crystal & theory & remark & Young's modulus (Y) [GPa] \\
\hline
non-crystalline In$_{35}$Ge$_{24}$Te$_{41}$ (at.%) & ML-r2SCAN+rVV10 & a learned potential made the glass & 33.9 \\
non-crystalline SnO$_2$–ZnO–GeO$_2$ (81 mol% SnO$_2$, 14 mol% ZnO, 5 mol% GeO$_2$) & ML-r2SCAN+rVV10 & a learned potential made the glass & 122 \\
non-crystalline Bi$_2$O$_3$–TeO$_2$–Ga$_2$O$_3$ (38.3 mol% Bi$_2$O$_3$, 43.8 mol% TeO$_2$, 18 mol% Ga$_2$O$_3$) & ML-r2SCAN+rVV10 & a learned potential made the glass & 47.8 \\
non-crystalline B$_{79}$Si$_{21}$ (2.172 g/cm3) & ML-r2SCAN+rVV10 & a learned potential made the glass & 197 \\
non-crystalline Ge$_{41}$Sb$_{20}$Se$_{39}$ (at.%) & ML-r2SCAN+rVV10 & a learned potential made the glass & 33.1 \\
amorphous Sn7As15Ti7Se71 & ML-r2SCAN+rVV10 & a learned potential made the glass & 17.0 \\
amorphous Rh26As4S70 & ML-r2SCAN+rVV10 & a learned potential made the glass & 39.9 \\
amorphous Mo82Cu18 oxide & ML-r2SCAN+rVV10 & a learned potential made the glass & 43.1 \\
non-crystalline SnO$_2$-ZnO-In$_2$O$_3$ (molar ratio 58.6:30.9:10.5) & ML-r2SCAN+rVV10 & a learned potential made the glass & 118 \\
non-crystalline B$_{53}$N$_{47}$ (at.%, 3.317 g/cm3) & ML-r2SCAN+rVV10 & a learned potential made the glass & 643 \\
a-Fe$_{87}$Ta$_9$P$_4$ (at.%) & ML-r2SCAN & a learned potential made the glass; the modulus is about 15% above a fully relaxed glass's & 148 \\
non-crystalline HfO$_2$–Ta$_2$O$_5$–Al$_2$O$_3$–GeO$_2$ (48.3 mol% HfO$_2$, 22.8 mol% Ta$_2$O$_5$, 11.4 mol% Al$_2$O$_3$, 17.4 mol% GeO$_2$) & ML-r2SCAN+rVV10 & a learned potential made the glass & 113 \\
non-crystalline Al$_{0.56}$Ti$_{0.26}$Mg$_{0.18}$O$_{0.69}$N$_{0.57}$ & ML-r2SCAN+rVV10 & a learned potential made the glass & 162 \\
amorphous Si28H39Cr33 at 2.101 g/cm³ & ML-r2SCAN+rVV10 & a learned potential made the glass & 115 \\
amorphous Sr70Mo15P15 oxide & ML-r2SCAN+rVV10 & a learned potential made the glass & 51.6 \\
amorphous Ti35Si28S26Te11 & ML-r2SCAN+rVV10 & a learned potential made the glass & 75 \\
non-crystalline Co$_{49}$W$_4$B$_{47}$ (at.%) & ML-r2SCAN & a learned potential made the glass; the modulus is about 15% above a fully relaxed glass's & 235 \\
non-crystalline Ga$_2$O$_3$–Bi$_2$O$_3$–Al$_2$O$_3$–In$_2$O$_3$ (53 mol% Ga$_2$O$_3$, 19 mol% Bi$_2$O$_3$, 18 mol% Al$_2$O$_3$, 10 mol% In$_2$O$_3$) & ML-r2SCAN+rVV10 & a learned potential made the glass & 92 \\
non-crystalline SiO$_2$–MgO–Al$_2$O$_3$ (78.1 mol% SiO$_2$, 15 mol% MgO, 7 mol% Al$_2$O$_3$) & ML-r2SCAN+rVV10 & a learned potential made the glass & 76 \\
a-Fe$_{47}$Zr$_{36}$P$_{17}$ (at.%) & ML-r2SCAN & a learned potential made the glass; the modulus is about 15% above a fully relaxed glass's & 119 \\
non-crystalline SiO$_2$–CaO (85 mol% SiO$_2$, 15 mol% CaO) & ML-r2SCAN+rVV10 & a learned potential made the glass & 66 \\
non-crystalline Y$_{68}$Ta$_{24}$H$_8$ (at.%, 2.285 g/cm3) & ML-r2SCAN+rVV10 & a learned potential made the glass & 54 \\
non-crystalline ZrO$_2$–TiO$_2$–Al$_2$O$_3$ (49.7 mol% ZrO$_2$, 39.8 mol% TiO$_2$, 10.5 mol% Al$_2$O$_3$) & ML-r2SCAN+rVV10 & a learned potential made the glass & 136 \\
non-crystalline GeO$_2$–SnO$_2$–SrO (49 mol% GeO$_2$, 41 mol% SnO$_2$, 10 mol% SrO) & ML-r2SCAN+rVV10 & a learned potential made the glass & 82 \\